barium zirconium sulfide (space group No. 167), H<sub>i</sub> defect, in the growth that favours it most
functional: ML-r²SCAN with HSE06 band edges
remark: further charges may be stable
energy of defect formation with the Fermi level at the gap centre: 0.63 eV

(010)-oriented In<sub>5</sub>PS<sub>6</sub> surface (space group No. 2)
functional: ML-r²SCAN
surface energy γ: 0.32 J/m^2

GeRa<sub>2</sub> (space group No. 122)
functional: ML-r²SCAN
mean linear CTE at 300 K: 18.6 ×10⁻⁶ K⁻¹

Fe2P-type Pd<sub>2</sub>Si(11-21) deposited on polar orthorhombic ZrO<sub>2</sub>(100)
functional: ML-r²SCAN+rVV10
remark: this method failed a lab check
work of interfacial separation: 1.20 J/m^2

HgCuAgSiS<sub>4</sub> (space group No. 82), Eu<sub>Hg</sub> defect
functional: ML-DD-RSH-CAM
remark: further charges may be stable
(0/+1) donor level above the valence band: 0.66 eV

PdH/Si(110)
functional: ML-r²SCAN
γ<sub>int</sub>: -1.20 J/m^2

Au<sub>5</sub>Pt<sub>6</sub>Sn<sub>20</sub>Al<sub>4</sub> (space group No. 31)
functional: ML-r²SCAN
E<sub>form</sub>: -0.31 eV per atom

Ru(11-20)/monolayer ZrSe<sub>3</sub> contact
functional: ML-r²SCAN+rVV10 with HSE06 band edges
remark: this method failed a lab check
n-type Schottky barrier height: 0.18 eV

WRh7 (space group Fm-3m)
functional: ML-r²SCAN
bulk modulus: 295 GPa

cubic ZnS(110) on a columbite-type MgNb<sub>2</sub>O<sub>6</sub>(110) substrate
functional: ML-r²SCAN+rVV10 with HSE06 band edges
barrier height for holes going from ZnS to MgNb<sub>2</sub>O<sub>6</sub>: 2.19 eV

PdCu2In6 (space group Immm)
functional: ML-r²SCAN
E<sub>form</sub>: -0.20 eV per atom

a-SiO<sub>2</sub>/a-HfO<sub>2</sub> interface with Th–B oxide interlayer (cation ratio 75:25)
functional: ML-r²SCAN
remark: a learned potential made the glass; this method failed a lab check; the HfO2 is largely crystalline
shift in threshold voltage: -0.379 V

(211)-oriented IrK<sub>2</sub>CsH<sub>6</sub> surface (space group No. 225)
functional: ML-RPBE
E<sub>ad</sub> of H using RPBE: 0.21 eV

LiBe4As3 (space group R3m)
functional: ML-r²SCAN
static ε<sub>r</sub>: 16.7

ZnCoPO<sub>5</sub>H (space group No. 2)
functional: ML-r²SCAN+U and HSE06
electronic dielectric constant: 2.78

BeZn7As4 (space group I4/mmm), (211) surface
functional: ML-PBEsol
work function φ: 4.51 eV

Zn<sub>x</sub>Mg<sub>1−x</sub>Se (x = 0.75)/InAs<sub>1−x</sub>P<sub>x</sub> (x = 0.5625) heterostructure on a (001) InP substrate
functional: ML-HSE06 + spin-orbit coupling
remark: this method failed a lab check
barrier height for holes going from Zn<sub>0.75</sub>Mg<sub>0.25</sub>Se to InAs<sub>0.4375</sub>P<sub>0.5625</sub>: -0.80 eV

amorphous Ge26S36Se38
functional: ML-r²SCAN+rVV10
remark: a learned potential made the glass
mass density: 3.36 g/cm3

Tm (space group Fm-3m), (111) surface
functional: ML-RPBE
E<sub>ad</sub> of N using RPBE: -2.82 eV

V<sub>2</sub>SnO<sub>7</sub> (space group No. 4), neutral v<sub>O</sub> defect, O-rich
functional: ML-r²SCAN
defect formation enthalpy ΔH<sub>f</sub>: 3.71 eV

magnesium titanate (space group No. 161), Ni<sub>O</sub> defect, in the growth that favours it most
functional: ML-r²SCAN with HSE06 band edges
remark: further charges may be stable
energy of defect formation with the Fermi level at the gap centre: 1.90 eV

BiSc<sub>x</sub>In<sub>1−x</sub>O<sub>3</sub> (x = 0.75)/BaTiO<sub>3</sub> heterostructure on a (001) PrScO<sub>3</sub> substrate
functional: an ML model of a dielectric-dependent hybrid + spin-orbit coupling
remark: this method failed a lab check
barrier height for holes going from BiSc<sub>0.75</sub>In<sub>0.25</sub>O<sub>3</sub> to BaTiO<sub>3</sub>: 0.55 eV

melt-quenched amorphous 72.7SiO<sub>2</sub>–20.3MgO–7P<sub>2</sub>O<sub>5</sub> (mol%)
functional: ML-r²SCAN+rVV10
remark: a learned potential made the glass
mass density: 2.39 g/cm3

a-SiO<sub>2</sub>/a-HfO<sub>2</sub> interface with B–In oxide interlayer (cation ratio 75:25)
functional: ML-r²SCAN
remark: a learned potential made the glass; this method failed a lab check; the HfO2 is largely crystalline
shift in threshold voltage: -0.127 V